Neural-network predictions for materials that may not exist (not simulated directly):

ML-r²SCAN predicts that Y3MgPd4 in R-3m has a universal anisotropy index of 0.075.
ML-r²SCAN predicts that Zr2WRu in Fm-3m, no. 225 has a universal anisotropy index of 0.33.
ML-r²SCAN gives BiScWO6(10-10) surface in P-31c, no. 163 a tensile surface stress averaged over directions of -0.58 N/m.
ML-r²SCAN with HSE06 band edges gives an aluminum substitutional on tin in Nb2NiRuSn2 in I-42d, no. 122 (in the growth that favours it most) (remark: further charges may be stable) a formation energy with Fermi level at valence band top (charge 0) of 1.28 eV.